These calculated values have been blurred a little, so none is exact.

The approximate r2SCAN+rVV10 data give the work of separation for a Fm-3m TbAs(100)/R-3c AlF3(11-20) junction (remark: this method failed a lab check: work of separation) as about 1.0 J/m².
The predicted transition level above valence band (+3/+2) for a nitrogen–silicon defect pair (N(O)–Si(Ga)) in indium gallium zinc oxide (InGaZnO4) (#10, ordered alloy), using approximate HSE06, is about 0.6 eV.
We report the approximate r2SCAN shift of the band offsets (GaP less Si) for substitutional Mg on the Si site at the GaP/Si(001) interface (2D concentration of 1.69×10¹⁴ atoms per cm²) as about 0.47 eV.
Property: segregation energy (from the interior of In0.25Ga0.75N); system: cadmium substituted for gallium or indium at the interface between In0.25Ga0.75N and the GaN(0001) substrate (2D concentration of 2.85×10¹⁴ atoms per cm²) (remark: a nearly equal site gives another shift); approximate r2SCAN value: about 0.1 eV.
Method: approximate r2SCAN; property: segregation energy (from the interior of Si0.5Ge0.5); structure: O_i at the Si0.5Ge0.5/Si(001) heterointerface (2D concentration of 0.84×10¹⁴ atoms per cm²) (remark: the alloy is an ordered stand-in); value: 0.06 eV.
The predicted electron barrier from the lower sheet into the upper for a vertical SrFI/Mo0.5W0.5S2 heterostructure of monolayers, using approximate r2SCAN+rVV10 with HSE06 band edges, is about 2.59 eV.
